{"compound": "a-ZrO2/Au3Al interface", "method": "ML-DFT (r2SCAN)", "remark": "a learned potential made the glass; this method failed a lab check", "effective workfunction Φ_eff [eV]": 4.16}
{"compound": "AuZn (100) (Pm-3m) contact to InGaZnO4 (11-20) (R3m)", "method": "ML-r²SCAN+rVV10 with HSE06 band edges", "remark": "this method failed a lab check", "Schottky barrier Φ_n [eV]": 0.04}
{"compound": "double-layer Nb3SBr7", "method": "ML-r²SCAN+rVV10", "remark": "this method failed a lab check", "energy per unit area required to separate the layers [J/m²]": 0.248}
{"compound": "TaV2/SiGe (100) Schottky junction", "method": "ML-r²SCAN with HSE06 band edges", "remark": "this method failed a lab check", "Schottky barrier Φ_n [eV]": 0.61}
{"compound": "F5 Ni1 Zn1", "space_group": "P-1, no. 2", "method": "ML-DFT (r2SCAN)", "effective mass of a hole (m*_h) [m₀]": 2.76}
{"compound": "N2 O3 Ti3", "space_group": "Cm, no. 8", "system": "V_N", "method": "ML-hybrid DFT (HSE06)", "remark": "further charges may be stable", "(+/0) donor level above the valence band [eV]": 2.96}
{"compound": "amorphous As15Ge10Te75", "method": "an ML model of a learned potential", "density (d) [g/cm^3]": 5.46}
{"compound": "Co", "space_group": "Fm-3m", "system": "dilute Ta solute", "method": "ML-DFT (r2SCAN)", "solution energy relative to the elemental solute [eV]": -0.28}
{"compound": "Cd3 F12 In4 Na1", "space_group": "Im-3m, no. 229", "method": "ML-DFT (r2SCAN)", "intraband plasma frequency [eV]": 1.88}
{"compound": "Ba2MgWO6 (110) (Fm-3m)/CdSiAs2 (110) (I-42d)", "method": "ML-r²SCAN+rVV10 with HSE06 band edges", "band offset VBM(Ba2MgWO6) − VBM(CdSiAs2) [eV]": -3.23}
{"compound": "C1 Ge1 Nb3", "space_group": "Pmm2, no. 25", "method": "ML-DFT-PBEsol", "bulk resistivity at room temperature [μΩ-cm]": 40.1}
{"compound": "Ca6 Fe2 Sc1", "space_group": "C2/m, no. 12", "method": "ML-DFT (r2SCAN)", "intraband plasma frequency [eV]": 2.21}
{"compound": "In2SbAs", "space_group": "I-42d", "system": "(101) surface, from the bulk band edges", "method": "ML-r²SCAN+rVV10", "ionization energy [eV]": 4.76}
{"compound": "Fm-3m LiCl(100) on P42/mnm MgTa2O6(100)", "method": "ML-r²SCAN+rVV10 with HSE06 band edges", "band offset VBM(LiCl) − VBM(MgTa2O6) [eV]": 0.35}
{"compound": "Rh (100)/1L phosphorene junction", "method": "ML-r²SCAN+rVV10 with HSE06 band edges", "remark": "this method failed a lab check", "Schottky barrier Φ_n [eV]": 0.38}
{"compound": "amorphous Sn71Ga16In13 oxide", "method": "ML-DFT (r2SCAN)", "remark": "a learned potential made the glass", "static dielectric constant": 14.5}
{"compound": "Rh (111)/fluorite-structured NiSi2 (110) stack", "method": "ML-r²SCAN+rVV10", "remark": "this method failed a lab check", "reversible work per unit area to separate the interface into two free surfaces [J/m²]": 4.61}
{"compound": "amorphous Si0.9Al0.1O1.418N0.355", "method": "an ML model of a learned potential", "density (d) [g/cm^3]": 2.45}
{"compound": "NbN (100) (Fm-3m) contact to SrWO4 (101) (I4_1/a)", "method": "ML-r²SCAN+rVV10 with HSE06 band edges", "remark": "this method failed a lab check", "Schottky barrier Φ_n [eV]": 0.89}
{"compound": "amorphous 57Al2O3–26Ta2O5–17La2O3 (mol%)", "method": "ML-r²SCAN+rVV10", "remark": "a learned potential made the glass", "Young's modulus of elasticity [GPa]": 114}
{"compound": "amorphous B37La63 (mass density 2.179 g cm⁻³)", "method": "ML-r²SCAN+rVV10", "remark": "a learned potential made the glass", "formation energy relative to the pure elements [eV atom⁻¹]": 0.01}
{"compound": "amorphous Al57Si35Hf8 oxide", "method": "ML-r²SCAN+rVV10", "remark": "a learned potential made the glass", "mass per unit volume [g/cm^3]": 3.37}
{"compound": "Br6 Cs1 In1 Np1", "space_group": "P312, no. 149", "method": "ML-r²SCAN+U+rVV10", "effective mass of a hole (m*_h) [m₀]": 4.5}
{"compound": "Ag1 In1 Mg5(112)", "space_group": "P4/mmm, no. 123", "method": "ML-DFT (r2SCAN)", "surface energy γ [J/m²]": 0.72}
{"compound": "interface of InxGa1−xP (x = 0.3125) with AlAs1−xSbx (x = 0.5) (substrate: GaSb(001))", "method": "ML-HSE06+SOC", "remark": "this method failed a lab check", "band offset VBM(In0.3125Ga0.6875P) − VBM(AlAs0.5Sb0.5) [eV]": 0.04}
{"compound": "AgSbO3/PbTiO3 on SrTiO3(001)", "method": "an ML model of a dielectric-dependent hybrid+SOC", "remark": "this method failed a lab check", "band offset VBM(AgSbO3) − VBM(PbTiO3) [eV]": -0.53}
{"compound": "In6 O12 W1", "space_group": "R-3, no. 148", "system": "pair of In_W and W_In antisite defects, charge: 0", "method": "ML-DFT (r2SCAN)", "energy cost of swapping two nearby atoms [eV]": 1.52}
{"compound": "Sr4TiO6", "space_group": "R-3c", "system": "(10-11) surface", "method": "ML-DFT (r2SCAN)", "surface energy γ [J/m²]": 1.05}
{"compound": "ordered Mg0.8Cd0.2S", "space_group": "I-4m2, no. 119", "system": "Mg_i, in the growth that favours it most", "method": "ML-r²SCAN with HSE06 band edges", "remark": "further charges may be stable", "midgap formation energy [eV]": 1.46}
{"compound": "BP (111)B (F-43m)/MgI2 (0001) (P-3m1)", "method": "ML-r²SCAN+rVV10 with HSE06 band edges", "band offset VBM(BP) − VBM(MgI2) [eV]": 1.01}
{"compound": "Be3Sb2P4", "space_group": "C2/m", "method": "ML-G0W0 with spin-orbit coupling", "predicted band-gap energy [eV]": 0.48}
{"compound": "monolayer GaTe on Re(10-10)", "method": "ML-r²SCAN+rVV10 with HSE06 band edges", "remark": "this method failed a lab check", "Schottky barrier Φ_n [eV]": 0.86}